README: all listed values are machine-learned estimates of what the stated method would give and should not be cited as calculations or measurements. Some random noise has been added.

Modelling an interstitial Mo atom as a nearest neighbour of an interstitial Mo atom in silicon with ML-predicted HSE06, one finds that the binding energy (neutral pair relative to its separate neutral parts, positive if bound) is 1.22 eV.
Here the pair stabilization energy (energy saved by combining two neutral defects into a neutral complex) for a complex of In substituting for Ge and S on the Ge sublattice at nearest-neighbour separation in SiGe is given by ML-predicted HSE06 as 1.3 eV.
In this work, the total cluster binding energy for a dopant-vacancy complex of composition SnAs2V in germanium (remark: all defects neutral) at the ML-predicted HSE06 level is 3.65 eV.
With ML-predicted HSE06, the neutral-state binding energy for one Sc atom in place of a host Si atom and Zn on the Si sublattice on neighbouring sites in SiGe is about 0.56 eV.
For substitutional Zn on the Ge site as a nearest neighbour of a single Cr interstitial in Ge, ML-predicted HSE06 gives the complex binding energy (sum of the two neutral formation energies minus that of the neutral pair) as 1.85 eV.
